Wherever a method is named below, the value is a machine-learned estimate of what it would give, not a calculation or measurement. Some random noise has been added.

Our estimated HSE06 estimate of the defect-pair binding energy for the N_Ge substitutional defect directly beside the Cu interstitial in Ge (Fd-3m) (remark: all defects neutral) is about 1.8 eV.
For an interstitial Zr atom in the first coordination shell of one P atom in place of a host Ge atom in Ge (remark: all defects neutral), the estimated HSE06 pair binding energy is about 0.7 eV.
Estimated pair stabilization energy (energy saved by combining two neutral defects into a neutral complex) for substitutional Ti on the Ge site and an extra H atom between lattice sites in adjacent positions in the Ge (Fd-3m) lattice (estimated HSE06): about 1.4 eV.
Within estimated HSE06, the neutral binding energy (referenced to the two isolated neutral defects, positive if pairing is favoured) for one Br atom in place of a host Ge atom and Li at a site normally held by Ge in adjacent positions in the SiGe (F-43m) lattice comes to 3.1 eV.
Density functional theory with estimated HSE06 puts the neutral-interstitial binding energy for an interstitial Cr atom bound to the vacancy-centred As2V cluster in germanium at 3.1 eV.
For a defect pair in SiGe, ordered as zinc blende (the real alloy is random) with a single Mg atom replacing Si next to the Ba_Ge substitutional defect, the neutral binding energy (referenced to the two isolated neutral defects, positive if pairing is favoured) at the estimated HSE06 level of theory is 1.7 eV.
If you need the interstitial trapping energy (energy before capture minus energy after, neutral charge states throughout) for interstitial Zn held at a complex of one vacancy and three B on adjoining lattice sites in silicon, estimated HSE06 gives about 4.47 eV.
For a complex of one vacancy and four C on adjoining lattice sites in germanium after capturing one Li atom in an interstitial position, the estimated HSE06 interstitial binding energy (relative to the existing neutral cluster and a distant neutral interstitial, positive if bound) is 2.6 eV.
For the Zn_Ge substitutional defect paired with Al at an interstitial site at nearest-neighbour distance in SiGe, ordered as zinc blende (the real alloy is random), estimated HSE06 gives the defect binding energy (pair and separate parts all uncharged, positive means bound) as about 2.33 eV.
Density functional theory with estimated HSE06 puts the defect-pair binding energy for N at a site normally held by Si in the first coordination shell of one Te atom in place of a host Si atom in Si (Fd-3m) (remark: all defects neutral) at 2.37 eV.
The entry for silicon containing F at a site normally held by Si and Y on the Si sublattice as nearest neighbours records the estimated HSE06 neutral-state binding energy as 3.9 eV.
Estimated HSE06 | the nearest-neighbour configuration of a single Re atom replacing Si and Cd occupying one Si site in SiGe, ordered as zinc blende (the real alloy is random) (remark: all defects neutral) | binding energy | 0.3 eV
The estimated HSE06 prediction for the total binding energy (fully separated minus clustered, neutral charge states throughout) of the vacancy-centred InAl3V cluster in germanium is about 2.23 eV.
In this work, the trapping energy (energy released when the neutral cluster binds one more neutral interstitial) for the complex formed when an interstitial Cu atom joins the vacancy-centred TeV cluster in Ge (Fd-3m) at the estimated HSE06 level is about 3.36 eV.
According to estimated HSE06, the neutral-state binding energy for the first-neighbour pair formed by interstitial Ni and one As atom in place of a host Si atom in Si (Fd-3m) equals 0.30 eV.
Method: estimated HSE06; property: binding energy (energy released when two neutral defects form a neutral pair); structure: Se on the Si sublattice and an extra W atom between lattice sites in adjacent positions in the SiGe (F-43m) lattice; value: 0.2 eV.
Property: sequential binding energy (energy with which the preformed neutral cluster holds one further neutral interstitial); system: an extra Cu atom between lattice sites bound to a dopant-vacancy complex of composition N4V in germanium; estimated HSE06 value: 1.6 eV.
